Crystal, Method, Remark, Result
amorphous Ga60Si40 oxynitride with 22% N, ML-r2SCAN with HSE06's shift, a learned potential made the glass; this method failed a lab check, estimated band gap energy by the Tauc method 3.92 eV
Os (0001)/Ga2O3 (11−20) (corundum type) interface, ML-r2SCAN+rVV10 with HSE06 band edges, -, n-type SBH 1.14 eV